Output of a DFT surrogate for materials that may not exist (not first-principles results).

Compound; Method; Density [g/cm³]
amorphous Ge19Te70Se11; an ML model of a learned potential; 5.22
a-Si0.53Ta0.35Al0.12O1.24N0.58; an ML model of a learned potential; 4.62
a-SiO2–TiO2–Sc2O3 (74.1 mol% SiO2, 20.1 mol% TiO2, 5.8 mol% Sc2O3); an ML model of a learned potential; 2.49
a-Ta2O5–SiO2–La2O3 (32.6 mol% Ta2O5, 55.1 mol% SiO2, 12.3 mol% La2O3); an ML model of a learned potential; 5.32
amorphous Si50La33Y17 oxynitride with 34% N; an ML model of a learned potential; 4.63
a-Ge8Sb28Se42S22 (at.%); an ML model of a learned potential; 4.47
a-Ge29Sb13S58 (at.%); an ML model of a learned potential; 3.41
amorphous S19Se81; an ML model of a learned potential; 3.69
a-Ge41Sb18Se9S32 (at.%); an ML model of a learned potential; 4.31
a-Ga13Si72Sb15 (at.%); an ML model of a learned potential; 4.21
amorphous Si77Y11Al12 oxide; an ML model of a learned potential; 2.53
a-SiO2–Sc2O3 (94.7 mol% SiO2, 5.3 mol% Sc2O3); an ML model of a learned potential; 2.27